- S (001) (C2/c, monoclinic): ML-r²SCAN surface energy 0.05 J/m^2
- Al with N in solid solution (800 K): ML-r²SCAN grain boundary segregation free energy -0.32 eV
- CuC3H6S3I (P-1, triclinic), I interstitial: ML-r2SCAN+rVV10 with HSE06 band edges (remark: further charges may be stable) (0/-1) acceptor level above the valence band 1.33 eV
- Ca2NiAlSi2 (P-3m1, trigonal): ML-r²SCAN bulk modulus K 68 GPa
- SrYRh2In4 (Amm2, orthorhombic): ML-r²SCAN bulk modulus K 74 GPa
- MgBiTePt4 (221) (P2_13, cubic): ML-RPBE RPBE E_ad(CO) -1.37 eV
- LiAuS (Fmm2, orthorhombic): ML-r²SCAN effective mass of electrons 0.37 mₑ
- bilayer AlSe: ML-r2SCAN+rVV10 (remark: this method failed a lab check) work of adhesion 0.224 J/m^2
- AgBiTe2 (R3m), Te on Ag's site: ML-HSE (remark: further charges may be stable) (0/-1) acceptor level above the valence band 0.58 eV
- Cs2Zr(AsO4)2 (P-3, trigonal): ML-r²SCAN valence-band hole effective mass 17.2 mₑ
- ZnIn3S4 (R-3m, rhombohedral): ML-HSE estimated band gap 1.49 eV
- Ca3Ta2N6 (I4/mmm, tetragonal): ML-r²SCAN average linear thermal expansion coefficient at 300 K 9.8 10⁻⁶/K
- SrCaZnSbAs (100) (Cmc2_1, orthorhombic), from the bulk band edges: ML-HSE ionization potential 3.73 eV
- a-Si0.65Al0.35O1.3N0.35: ML-r2SCAN with HSE06's shift (remark: a learned potential made the glass; this method failed a lab check) estimated optical band gap (Tauc) 5.77 eV
- amorphous Ta2O5-doped TeO2 (11.1 mol% Ta2O5): ML-r2SCAN+rVV10 (remark: a learned potential made the glass) E-modulus 54 GPa
- niobium(110)/boron arsenide (100) Schottky contact, fit 2: ML-r2SCAN+rVV10 with HSE06 band edges (remark: this method failed a lab check) Schottky barrier to the conduction band 1.15 eV
- Zn4Hg4S7O (I-42d), (102) surface, from the bulk band edges: ML-r²SCAN ionization potential 6.05 eV
- Al9Cr3In3FeO24 (P21/c): ML-r²SCAN enthalpy of formation -2.76 eV atom⁻¹
- ZnxCd1−xSe (x = 0.125)–InxAl1−xAs (x = 0.625) heterointerface, coherently strained to (001)-oriented InP: ML-HSE06 with spin–orbit coupling (remark: this method failed a lab check) valence band offset ΔE_v (positive if lower in In0.625Al0.375As) -0.60 eV
- I-4 ZnAl2Te4(100) on Pnma K2SO4(010): ML-r2SCAN+rVV10 with HSE06 band edges valence band offset ΔE_v (positive if lower in K2SO4) 1.69 eV
- amorphous Ti0.9Sc0.1O1.95/InAlAs2 interface: ML-r2SCAN with hybrid band edges (remark: a learned potential made the glass; this method failed a lab check) conduction band offset (CBO, Ti0.9Sc0.1O1.95 minus InAlAs2) 0.45 eV
- C24H20S2O10 (P1, triclinic): ML-HSE estimated band gap 3.76 eV
- SbGa3S6 (C2/m, monoclinic): ML-r2SCAN+rVV10 enthalpy of formation -0.64 eV atom⁻¹
- GeVO(PO4) (P-1), (100) surface: ML-r²SCAN ionization potential 4.94 eV